amorphous Mo48Si28Y24 oxide was studied in ML-DFT-r2SCAN (remark: a learned potential made the glass), where its E_form equals -2.79 eV/atom.
Within ML-r²SCAN+D3, amorphous Sb34Ga13S53 (remark: a learned potential made the glass) is found to have an E_form of -0.32 eV/atom.
amorphous Ge73Al27 oxide was studied in ML-DFT-r2SCAN (remark: a learned potential made the glass), where its E_form equals -2.35 eV/atom.
Within ML-r²SCAN+D3, amorphous As20Te80 (remark: a learned potential made the glass) is found to have an E_form of 0.12 eV/atom.